Calculated results with some random noise added

* alpha-aluminium oxide, La(Al)-Cu(i) complex: approximate HSE (remark: La_Al–Cu_i(+4) may not be converged) complex binding energy for La(Al)^+1 + Cu(i)^+3 → (La(Al)–Cu(i))^+4 (positive means attraction) -0.6 eV
* wurtzite gallium(III) nitride, Al(Ga)-Be(i) complex: approximate HSE complex binding energy for neutral pair from neutral constituents (positive means attraction) 0.71 eV
* 4H-carborundum, Al(Si)-V(Si) complex: approximate HSE (remark: Al_Si–v_Si can rearrange into a lower defect) ε(-3/-2) − Ev 2.15 eV
* monoclinic hafnium dioxide (P2_1/c, No. 14), Sr(Hf)-Sr(Hf) complex: approximate HSE (remark: the host may rearrange around Sr_Hf–Sr_Hf(+1); a lower state of Sr_Hf–Sr_Hf(+1) may be missing; the host may rearrange around Sr_Hf(+1); the host may rearrange around Sr_Hf(0)) complex binding energy for Sr(Hf)^0 + Sr(Hf)^+1 → (Sr(Hf)–Sr(Hf))^+1 (positive means attraction) 1.56 eV
* monoclinic hafnium zirconate (Pc, No. 7), Mg(Hf)-Ti(Hf) complex, chemically ordered alloy: approximate HSE ε(-2/0) − Ev 1.08 eV